This document contains no calculations or measurements, only machine-learned estimates of what each named method would give. Some random noise has been added.

For the interfacial dopant segregation energy for one Ti atom in an interstitial position where Mo3Ge meets Si(111) (remark: an idealized interface), the ML-estimated r²SCAN value is -2.1 eV.
The ML-estimated r²SCAN result for the interface segregation energy (lowest-energy interface site minus semiconductor bulk site) of a-B0.9Hf0.1O1.55 on Si(001) with the Cu interstitial at the interface (remark: an idealized interface; a learned potential made the glass) is -0.2 eV.
With the ML-estimated r²SCAN functional, the best-site segregation energy for the P-on-Si substitution in the interfacial region of V3Ge/Si(111) (remark: an idealized interface) works out to -0.93 eV.
Note that the ML-estimated r²SCAN segregation energy per atom (most stable interface position minus a position inside the semiconductor) for B on the Si sublattice at the buried interface of La (fcc)-covered Si(111) (remark: an idealized interface) is -0.8 eV.
Turning to one Ga atom in place of a host Ge atom at the interface between Ni3Si and Ge(001) (remark: an idealized interface), the ML-estimated r²SCAN segregation energy (dopant energy at the best interface site minus that inside the semiconductor) amounts to -0.3 eV.
For the segregation energy per atom (most stable interface position minus a position inside the semiconductor) for the a-HfO1.22N0.52/SiGe(001) interface with Mg on a host lattice site (remark: an idealized interface; a learned potential made the glass), the ML-estimated r²SCAN value is -1.6 eV.
The short answer is that the ML-estimated r²SCAN segregation energy per dopant atom for one Mn atom in an interstitial position sitting between the Re film and the SiGe(110) surface (remark: an idealized interface) is -2.51 eV.
For Be on a host lattice site at the junction of a-La0.8Si0.2O1.6 and Si(001) (remark: an idealized interface; a learned potential made the glass), ML-estimated r²SCAN gives the segregation energy (energy change on moving the dopant from inside the semiconductor to its most stable interface site) as -1.4 eV.
If you need the segregation energy per dopant atom for one Pd atom in an interstitial position at the plane of contact between Gd (hcp) and SiGe(110) (remark: an idealized interface), ML-estimated r²SCAN gives -2.73 eV.
The ML-estimated r²SCAN result for the best-site segregation energy of Ag at an interstitial site sitting between the Er (hcp) film and the Si(110) surface (remark: an idealized interface) is about -2.9 eV.
The ML-estimated r²SCAN result for the segregation energy (best interface site versus semiconductor bulk, negative values favour pile-up) of an extra Li atom between lattice sites at the CuS2 (relaxed from COD 9000742)/Si(001) interface (remark: an idealized interface) is -1.3 eV.
In the ML-estimated r²SCAN description of the P_Si substitutional defect at an interface site in the a-Sc2O3/Si3Ge(001) stack (remark: an idealized interface; a learned potential made the glass), the segregation energy (energy change on moving the dopant from inside the semiconductor to its most stable interface site) is -0.75 eV.
Next is Bi on a host lattice site at the interface between a-Ti0.8Si0.2O2 and SiGe(001) (remark: an idealized interface; a learned potential made the glass), where ML-estimated r²SCAN puts the dopant segregation energy at -0.2 eV.
We consider an extra Al atom between lattice sites at the Pt2Si/Si(111) interface (remark: an idealized interface), for which the ML-estimated r²SCAN segregation energy is -2.91 eV.
